| Crystal | Space group | Case | Theory | Ionization potential [eV] |
|---|---|---|---|---|
| (100)-oriented monoclinic O7 S1 Ti2 surface | C2/c, no. 15 | - | ML-r2SCAN+U+rVV10 | 8.45 |
| (11-26)-oriented trigonal O5 Sr1 Ti2 surface | P-3c1, no. 165 | - | ML-DFT-r2SCAN | 6.39 |
| BaYCuS3 | Pnma | (102) surface | ML-r2SCAN+rVV10 | 4.30 |
| (111)-oriented monoclinic Hf1 O4 Sn1 surface | Pc, no. 7 | - | ML-DFT-r2SCAN | 7.12 |